# Output of a DFT surrogate for possibly hypothetical materials (not simulated directly)

When Rb2SnCl6 (Fm-3m) is calculated with ML-r2SCAN and r2SCAN+rVV10, the ionic permittivity is 3.01.
We ran ML-r2SCAN meta-GGA on Nb3VCo3Sn4Ir (F-43m, cubic) and found that its ionic permittivity is 12.6.
When Na2MgB5H11F4 (R-3c, rhombohedral) is calculated with ML-r2SCAN meta-GGA, the ionic permittivity is 2.77.
When Ag2PtF6 (R-3, rhombohedral) is calculated with ML-r2SCAN and r2SCAN+rVV10, the ionic permittivity is 2.83.
We ran ML-r2SCAN meta-GGA on Sr2AcSbO6 (P2_1/c, monoclinic) and found that its ionic permittivity is 14.7.
When CoSb2O6 (P-31m) is calculated with ML-r2SCAN+U and HSE06, the ionic permittivity is 6.2.
We ran ML-r2SCAN meta-GGA on Ba3Mg2Cu2N4 (Pnma) and found that its ionic permittivity is 14.0.
We ran ML-r2SCAN+U and HSE06 on Nb6V3O11 (P1, triclinic) and found that its ionic permittivity is 8.4.
We ran ML-r2SCAN and r2SCAN+rVV10 on Mg2Be2TeSe3 (P-1) and found that its ionic permittivity is 2.50.
When SrBe2Si2Se7 (Pmn2_1, orthorhombic) is calculated with ML-r2SCAN meta-GGA, the ionic permittivity is 6.0.
When ZnMnSc4S8 (Cm, monoclinic) is calculated with ML-r2SCAN+rVV10 and PBEsol+U, the ionic permittivity is 9.6.
We ran ML-r2SCAN meta-GGA on AcAg2Mo2AuO10 (I-4, tetragonal) and found that its ionic permittivity is 7.2.
When K2VH2Cl8 (P21/c) is calculated with ML-r2SCAN+U and HSE06, the ionic permittivity is 3.21.
We ran ML-r2SCAN+U and HSE06 on SrLiCaNi2O6 (C2/m, monoclinic) and found that its ionic permittivity is 10.1.
When InAl6Sb7 (P6_3, hexagonal) is calculated with ML-r2SCAN and r2SCAN+rVV10, the ionic permittivity is 1.34.
When NaSc3O8 (C2/m, monoclinic) is calculated with ML-r2SCAN+U and HSE06, the ionic permittivity is 8.8.